Estimated by a model fitted to DFT

With estimated r2SCAN+rVV10, we obtain for a film of cubic TiRu (100) on tetragonal CuBSe2 (101) (remark: this method failed a lab check: work of separation) a W_sep of 2.8 J m-2.
Calculations on P63/mmc Ta2GaC(0001) on R-3c Al2O3(0001) with estimated r2SCAN+rVV10 (remark: this method failed a lab check: work of separation) yield a W_sep of 1.5 J m-2.
With estimated r2SCAN+rVV10, we obtain for a film of monoclinic Ta6S (001) on cubic Mg2Ge (110) (remark: this method failed a lab check: work of separation) a W_sep of 2.9 J m-2.
With estimated r2SCAN+rVV10, we obtain for a film of tetragonal W2B (101) on β-Ta2N (11-2-1) a W_sep of 4.9 J m-2.
Calculations on a film of hexagonal LaCu2 (10-11) on tetragonal Sr3Ti2O7 (001) with estimated r2SCAN+rVV10 (remark: this method failed a lab check: work of separation) yield a W_sep of 1.2 J m-2.
With estimated r2SCAN+rVV10, we obtain for Pbcm CaNb2O4(010) on Fm-3m K2S(111) a W_sep of 1 J m-2.
Calculations on a film of α-MoB (001) on B27-TiB (001) with estimated r2SCAN+rVV10 yield a W_sep of 5.6 J m-2.
Calculations on a film of hexagonal MnAs (10-10) on tetragonal NbP (103) with estimated r2SCAN+rVV10 yield a W_sep of 1.5 J m-2.